| formula | space group | method | predicted Eg [eV] |
|---|---|---|---|
| beta-barium orthotitanate | - | ML-hybrid DFT (HSE06) | 5.83 |
| CsTlCaCl₆ | P312 | ML-hybrid DFT (HSE06) | 3.85 |
| SrMg₂As₂ | P-3m1 | ML-hybrid DFT (HSE06) | 1.94 |
| Ca₂InNbN₄ | C2/c | ML-hybrid DFT (HSE06) | 2.89 |
| CaScBi₃Se₅S₅ | P-1 | ML-hybrid DFT (HSE06) | 1.58 |
| Sc3InH2C2F2 | P3m1 | ML-hybrid DFT (HSE06) | 1.37 |
| RbMnPaO₆ | P312 | ML-hybrid DFT (HSE06) | 1.43 |
| EuPdPaBi₃ | Cmcm | ML-hybrid DFT (HSE06) | 0.00 |
| Y₈CaCd₃Se₁₆ | P-4m2 | ML-DD-r2SCANH with spin-orbit coupling | 2.04 |
| SnGe2S4 | Cccm | ML-hybrid DFT (HSE06) | 1.16 |
| Na₃CdRu₂Si₂O₁₂ | Pn-3 | ML-hybrid DFT (HSE06) | 0.26 |
| RbAgHfSe₂S | Cmcm | ML-hybrid DFT (HSE06) | 1.44 |
| NaLiSbAsO6 | R3 | ML-DD-r2SCANH with spin-orbit coupling | 6.68 |
| Ba₇Sr₂Al₆O₁₈ | Pnnm | ML-hybrid DFT (HSE06) | 5.23 |
| Cs₃Ce₉Sc₅Cl₃₂ | R-3m | ML-hybrid DFT (HSE06) | 0.04 |
| La3TlO6 | Cmc21 | ML-DD-r2SCANH with spin-orbit coupling | 3.76 |